At the ML-r2SCAN+rVV10 level, monolayer PdSe2 on Au(110) shows a Wad (unrelaxed) of 1.00 J/m^2. At the ML-r2SCAN+rVV10 level, 1L-ZrS3 on a Pt(100) electrode shows a Wad (unrelaxed) of 2.35 J/m^2. According to ML-r2SCAN+rVV10, 1L-WSSe (S side down) on a Pd(110) electrode has a Wad (unrelaxed) of 1.51 J/m^2. According to ML-r2SCAN+rVV10, monolayer MoSSe (Se side down) on IrO2(110) has a Wad (unrelaxed) of 0.49 J/m^2. According to ML-r2SCAN+rVV10, 1L-HfSe2 on a MoSi2(110) electrode has a Wad (unrelaxed) of 0.74 J/m^2. According to ML-r2SCAN+rVV10, monolayer BiOBr on ZrSiSe has a Wad (unrelaxed) of 0.22 J/m^2. At the ML-r2SCAN+rVV10 level, 1L-SnSe2 on a Cu(100) electrode shows a Wad (unrelaxed) of 3.07 J/m^2. According to ML-r2SCAN+rVV10, monolayer GaS on ZrSiS has a Wad (unrelaxed) of 0.26 J/m^2. According to ML-r2SCAN+rVV10, 1L-WSi2N4 on a NbC(100) electrode has a Wad (unrelaxed) of 0.43 J/m^2. At the ML-r2SCAN+rVV10 level, 1L-PbI2 on a PdTe2 electrode shows a Wad (unrelaxed) of 0.20 J/m^2. At the ML-r2SCAN+rVV10 level, 1L-BiOI on a Tl(10-10) electrode shows a Wad (unrelaxed) of 0.32 J/m^2. At the ML-r2SCAN+rVV10 level, 1L-h-BN on a NbS2 electrode shows a Wad (unrelaxed) of 0.29 J/m^2. According to ML-r2SCAN+rVV10, 1L-PbI2 on a Pt(100) electrode has a Wad (unrelaxed) of 1.54 J/m^2. At the ML-r2SCAN+rVV10 level, monolayer BiOCl on Ru(10-10) shows a Wad (unrelaxed) of 0.71 J/m^2. According to ML-r2SCAN+rVV10, 1L-ZrNCl on a Rh(111) electrode has a Wad (unrelaxed) of 0.45 J/m^2. At the ML-r2SCAN+rVV10 level, monolayer MoS2 on Pd(111) shows a Wad (unrelaxed) of 1.46 J/m^2. At the ML-r2SCAN+rVV10 level, 1L-PbI2 on a Pb(111) electrode shows a Wad (unrelaxed) of 0.25 J/m^2. According to ML-r2SCAN+rVV10, 1L-arsenene on a Pd(110) electrode has a Wad (unrelaxed) of 2.64 J/m^2. According to ML-r2SCAN+rVV10, 1L-TiS3 on an In(101) electrode has a Wad (unrelaxed) of 0.51 J/m^2. At the ML-r2SCAN+rVV10 level, monolayer SnS on CoSi2(110) shows a Wad (unrelaxed) of 1.46 J/m^2. At the ML-r2SCAN+rVV10 level, 1L-SnSe on a Hf(0001) electrode shows a Wad (unrelaxed) of 4.06 J/m^2. At the ML-r2SCAN+rVV10 level, 1L-MoS2 on a Mo(100) electrode shows a Wad (unrelaxed) of 2.69 J/m^2. At the ML-r2SCAN+rVV10 level, 1L-WSe2 on a RuO2(110) electrode shows a Wad (unrelaxed) of 0.42 J/m^2. At the ML-r2SCAN+rVV10 level, monolayer GaSe on Cd(0001) shows a Wad (unrelaxed) of 0.34 J/m^2. According to ML-r2SCAN+rVV10, monolayer α-In2Se3 (tetrahedral In down) on Ti2CCl2 has a Wad (unrelaxed) of 0.22 J/m^2. At the ML-r2SCAN+rVV10 level, 1L-TiS3 on a Ru(10-11) electrode shows a Wad (unrelaxed) of 4.17 J/m^2. According to ML-r2SCAN+rVV10, 1L-antimonene on a Re(10-10) electrode has a Wad (unrelaxed) of 3.23 J/m^2. At the ML-r2SCAN+rVV10 level, 1L-α-In2Se3 (tetrahedral In down) on an Os(0001) electrode shows a Wad (unrelaxed) of 2.60 J/m^2. According to ML-r2SCAN+rVV10, 1L-PtTe2 on a ZrSiS electrode has a Wad (unrelaxed) of 0.33 J/m^2. According to ML-r2SCAN+rVV10, 1L-Bi2Se3 on a WSi2(110) electrode has a Wad (unrelaxed) of 1.46 J/m^2. According to ML-r2SCAN+rVV10, 1L-PdSe2 on a Re(0001) electrode has a Wad (unrelaxed) of 4.02 J/m^2. According to ML-r2SCAN+rVV10, 1L-SnS on a Mo(111) electrode has a Wad (unrelaxed) of 3.86 J/m^2.